Q: What does ML-r2SCAN with spin–orbit coupling give for monoclinic Na3LaY2Se6 [#12]?
A: The valence spin splitting coefficient α is 0.0000 eV Å.

Task: estimate the ML-DFT-r2SCAN result for cubic Sc5TiIn2Fe2 [#225].
Answer: size of the spin polarisation at Fermi level 2.6 %

Q: What does ML-r2SCAN+rVV10 give for monoclinic C6H4CuBr6O2 [#11]?
A: The minimum lattice thermal conductivity is 0.466 W/(m K).

Task: estimate the ML-r2SCAN with HSE06 band edges result for Hf-site Nb (NbHf) in triclinic hafnium titanate [#2] (remark: further charges may be stable).
Answer: transition level below conduction band (0/-1) 0.75 eV